Machine-learning estimates, not calculations

tetragonal SrWO4 (101) with a Td-WTe2 (001) overlayer by ML-estimated r2SCAN+rVV10 (remark: this method failed a lab check: work of separation) -> work of separation 0.3 J/m²
P-6m2 NbN(10-10) on P4/nmm NdSF(001) by ML-estimated r2SCAN+rVV10 (remark: this method failed a lab check: work of separation) -> work of separation 0.56 J/m²
Li (110) on a NbSi2 (0001) substrate by ML-estimated r2SCAN+rVV10 (remark: this method has passed no lab check, and failed one on pairs that react) -> work of separation 2.04 J/m²
orthorhombic ScAlN2 (010) [wurtzite (10-10)] with a tetragonal MoO2 (100) overlayer by ML-estimated r2SCAN+rVV10 (remark: this method failed a lab check: work of separation) -> work of separation 2.51 J/m²